Predictions of a model fitted to DFT for possibly hypothetical materials:

We ran ML-r2SCAN on the (1 1 6) surface plane of TiSn2 in I4_1/acd and found that its work function is 4.2 eV.
When ML MoS2 contacted by ZrTe2 is calculated with ML-r2SCAN+rVV10 with HSE06 band edges (remark: this method failed a lab check), the electron barrier is 0.8 eV.
We ran ML-r2SCAN on Li3BiU2Se6 in C2/m and found that its hole mass is 3.2 m_e.
We ran ML-r2SCAN+rVV10 on the (1 0 3) surface plane of Si3As2S3 in P2/m and found that its surface energy is 0.3 J/m2.
We ran ML-r2SCAN with HSE06 band edges on interstitial Ti in Ti3CeO8 in P-1 (in the growth that favours it most) (remark: further charges may be stable) and found that its formation energy with Fermi level in mid gap is -1.6 eV.
We ran ML-r2SCAN on Ba4P2O in Cmce and found that its bulk modulus is 40 GPa.
When NaAgSiF6 in P2_1/c is calculated with ML-r2SCAN, the mean electron effective mass is 0.6 m_e.
We ran ML-r2SCAN+rVV10 on a bilayer of TcTe2 (remark: this method failed a lab check) and found that its work of separation is 0.33 J/m².
When Ir in dilute solid solution in zirconium in P6_3/mmc is calculated with ML-r2SCAN, the heat of solution from its element is -0.6 eV.
When substitutional N on the O site (N_{O}) in CuSbOS in P4/nmm (defect formation energy minimized over growth conditions) is calculated with ML-r2SCAN with HSE06 band edges (remark: further charges may be stable), the formation energy with Fermi level in mid gap is 2.0 eV.
We ran ML-r2SCAN+rVV10 on a neutral Te monovacancy (V_{Te}) in CdBe4Te5 in I-4 (Te-rich limit) and found that its formation energy is 3.2 eV.
When Li2Al(PO4)F2 in Pnma is calculated with ML-HSE06, the predicted band gap is 8.4 eV.
We ran ML-r2SCAN on the (0001) surface plane of Ni2IrH in R-3m and found that its work function is 5.2 eV.
We ran ML-r2SCAN on La4AgPt in Cmmm and found that its plasma frequency is 3.2 eV.
We ran ML-r2SCAN with HSE06's shift on a-Ti0.83Ca0.17O0.915N0.61 (remark: a learned potential made the glass; this method failed a lab check) and found that its predicted Tauc gap is 3.1 eV.
When Ni/InGaAs2(110) is calculated with ML-r2SCAN, the interface energy is 0.8 J/m².